Estimated by a model fitted to DFT

crystal	method	remark	result
trigonal Ti2O(01-11) with a cubic Pd3Sn(100) overlayer	ML-predicted r²SCAN+rVV10	-	ideal work of separation (W_sep) 3.76 J/m²
cubic Ba3SnO(100) with a cubic Nb3Sn(100) overlayer	ML-predicted r²SCAN+rVV10	-	ideal work of separation (W_sep) 2.22 J/m²
hexagonal Ti(0001) with a bcc Mo(111) overlayer	ML-predicted r²SCAN+rVV10	-	ideal work of separation (W_sep) 5.26 J/m²
Pm-3m LiTl(110) on P-6m2 WC(10-11)	ML-predicted r²SCAN+rVV10	-	ideal work of separation (W_sep) 2.26 J/m²
Al(001) on a LaScO3(001) (orthorhombic perovskite structure) substrate	ML-predicted r²SCAN+rVV10	this method failed a lab check: a work of adhesion's change between two substrates	separation work 1.53 J/m²
tetragonal CuGaSe2(101) with a hexagonal Ru2B3(10-10) overlayer	ML-predicted r²SCAN+rVV10	this method failed a lab check: work of separation	ideal work of separation (W_sep) 1.98 J/m²
cubic ZrN(100) with an α-V3S(110) overlayer	ML-predicted r²SCAN+rVV10	-	ideal work of separation (W_sep) 3.51 J/m²
hexagonal Ru(10-10) with a tetragonal YB4(100) overlayer	ML-predicted r²SCAN+rVV10	-	ideal work of separation (W_sep) 3.4 J/m²
cubic LaPt2(100) with a bcc Cs(100) overlayer	ML-predicted r²SCAN+rVV10	-	ideal work of separation (W_sep) 1.01 J/m²
Pm-3m NbIr3(100) on Pnma SnS(100)	ML-predicted r²SCAN+rVV10	this method failed a lab check: work of separation	ideal work of separation (W_sep) 2.24 J/m²
zircon-type ZrSiO4(100) with an orthorhombic Cu2SnTe3(010) overlayer	ML-predicted r²SCAN+rVV10	this method failed a lab check: work of separation	ideal work of separation (W_sep) 0.52 J/m²
fcc Au(100) with a cubic PtAl(110) overlayer	ML-predicted r²SCAN+rVV10	-	ideal work of separation (W_sep) 2.73 J/m²
aragonite-type NdBO3(101) with a tetragonal TaO2(100) overlayer	ML-predicted r²SCAN+rVV10	this method failed a lab check: work of separation	ideal work of separation (W_sep) 1.13 J/m²
zinc-blende ZnTe(110) with an orthorhombic perovskite NaMgF3(001) overlayer	ML-predicted r²SCAN+rVV10	-	ideal work of separation (W_sep) 0.27 J/m²
rhombohedral RbTbS2(10-14) with a hexagonal VB2(10-12) overlayer	ML-predicted r²SCAN+rVV10	this method failed a lab check: work of separation	ideal work of separation (W_sep) 1.52 J/m²
Rh(001) on an YB2(10−11) (aluminium diboride structure) substrate	ML-predicted r²SCAN+rVV10	this method has passed no lab check, and failed one on pairs that react	separation work 4.44 J/m²
rhombohedral NaTmS2(0001) with a bcc Mo(110) overlayer	ML-predicted r²SCAN+rVV10	this method failed a lab check: work of separation	ideal work of separation (W_sep) 1.07 J/m²
cubic NbC(100) with a cubic YMg(100) overlayer	ML-predicted r²SCAN+rVV10	-	ideal work of separation (W_sep) 2.33 J/m²
hcp Os(0001) with a tetragonal PaAs2(001) overlayer	ML-predicted r²SCAN+rVV10	-	ideal work of separation (W_sep) 3.07 J/m²
cubic ZnSe2(100) with a cubic Sc3InN(100) overlayer	ML-predicted r²SCAN+rVV10	this method failed a lab check: work of separation	ideal work of separation (W_sep) 3.82 J/m²
zinc-blende BeTe(100) with a L12 ScRh3(110) overlayer	ML-predicted r²SCAN+rVV10	this method failed a lab check: work of separation	ideal work of separation (W_sep) 2.77 J/m²
fcc Ag(111) with an orthorhombic ScGe2(021) overlayer	ML-predicted r²SCAN+rVV10	-	ideal work of separation (W_sep) 1.88 J/m²
P63/mmc Ru(10-11) on R3c LiNbO3(11-20)	ML-predicted r²SCAN+rVV10	this method failed a lab check: work of separation	ideal work of separation (W_sep) 1.79 J/m²
WC-type MoP(10-10) with a cubic V3Ge(100) overlayer	ML-predicted r²SCAN+rVV10	-	ideal work of separation (W_sep) 3.83 J/m²